# ML estimates for real and hypothetical materials

ML-DFT-r2SCAN predicts that AlFe9Sn14Pd7 [Pa-3] has a room-temperature resistivity of 82 μΩ·cm. ML-PBEsol with spin–orbit coupling gives HfZr2Al [P4/mmm] a room-temperature resistivity of 45.0 μΩ·cm. ML-DFT-r2SCAN predicts that ordered Ta₀.₅Nb₀.₅InGe₂ [Pmm2, orthorhombic] has a room-temperature resistivity of 49 μΩ·cm. ML-DFT-r2SCAN gives LaRe₂Si₃GeIr₂ [Fm-3m, cubic] a room-temperature resistivity of 64 μΩ·cm. ML-PBEsol with spin–orbit coupling predicts that Mo₂Zr [P6₃/mmc, hexagonal] has a room-temperature resistivity of 23.7 μΩ·cm. ML-DFT-r2SCAN gives Sc3AuGa3 [C2/m] a room-temperature resistivity of 68 μΩ·cm. ML-DFT-r2SCAN predicts that Ga₂Co₂Sr [I4/mmm, tetragonal] has a room-temperature resistivity of 41.6 μΩ·cm. ML-PBEsol with spin–orbit coupling gives TiTaN [P3m1] a room-temperature resistivity of 20.7 μΩ·cm. ML-DFT-r2SCAN predicts that Ga₃Ba₂Ge [P-6m2, hexagonal] has a room-temperature resistivity of 93 μΩ·cm. ML-DFT-r2SCAN predicts that Sc₄SiSe₃ [I4/mmm, tetragonal] has a room-temperature resistivity of 23.7 μΩ·cm. ML-DFT-r2SCAN predicts that Rh₂₁Ni₆Zn₁₀Zr₃Tb₂ [R3m, rhombohedral] has a room-temperature resistivity of 31.2 μΩ·cm. ML-DFT-r2SCAN gives Lu₃SiO₂ [C2/c, monoclinic] a room-temperature resistivity of 41.7 μΩ·cm. ML-DFT-r2SCAN predicts that LuGaO [P-3] has a room-temperature resistivity of 45.5 μΩ·cm. ML-DFT-r2SCAN predicts that Ti₆Si₂N [P-62m, hexagonal] has a room-temperature resistivity of 26.9 μΩ·cm. ML-DFT-PBEsol predicts that Pd₉CaBa₂ [R-3m, rhombohedral] has a room-temperature resistivity of 65 μΩ·cm. ML-DFT-r2SCAN predicts that Au₂MnZr [P4/nmm, tetragonal] has a room-temperature resistivity of 34.1 μΩ·cm. ML-DFT-PBEsol predicts that SnCoCu₂ [Imm2, orthorhombic] has a room-temperature resistivity of 17.1 μΩ·cm. ML-DFT-PBEsol gives VNb3C4 [Pm-3m] a room-temperature resistivity of 26.6 μΩ·cm. ML-DFT-PBEsol predicts that Sn₈Fe₄Lu [I4/mmm, tetragonal] has a room-temperature resistivity of 75 μΩ·cm. ML-DFT-PBEsol predicts that Zn₃CuIr [C2/m, monoclinic] has a room-temperature resistivity of 15.0 μΩ·cm. ML-PBEsol with spin–orbit coupling predicts that Th [P6/mmm] has a room-temperature resistivity of 21.5 μΩ·cm. ML-DFT-r2SCAN predicts that Bi₂Ho₃S [Immm, orthorhombic] has a room-temperature resistivity of 34.4 μΩ·cm. ML-DFT-r2SCAN predicts that Sr3CdSn6GeAu [P2] has a room-temperature resistivity of 64 μΩ·cm. ML-DFT-PBEsol gives In₅ZnGe₈ [F-43m, cubic] a room-temperature resistivity of 56 μΩ·cm. ML-DFT-PBEsol predicts that CrAl₄TiSi₂ [P2/m, monoclinic] has a room-temperature resistivity of 40.8 μΩ·cm. ML-DFT-PBEsol gives Sc₁₅Zr₄Hf₇N₁₇ [F222, orthorhombic] a room-temperature resistivity of 38.2 μΩ·cm. ML-DFT-r2SCAN gives In₃V₆Y₇B₉ [P3m1, trigonal] a room-temperature resistivity of 80 μΩ·cm. ML-PBEsol with spin–orbit coupling predicts that YTi4Sn6 [I-42m] has a room-temperature resistivity of 140 μΩ·cm. ML-DFT-r2SCAN gives ZnAl₂ZrHf₆ [P1, triclinic] a room-temperature resistivity of 86 μΩ·cm. ML-DFT-r2SCAN predicts that Ti8Re7Si [Pm-3m] has a room-temperature resistivity of 23.3 μΩ·cm. ML-PBEsol with spin–orbit coupling gives AuBa [Cmcm, orthorhombic] a room-temperature resistivity of 32.4 μΩ·cm. ML-PBEsol with spin–orbit coupling gives Nb2WSi2 [P-3m1] a room-temperature resistivity of 33.0 μΩ·cm.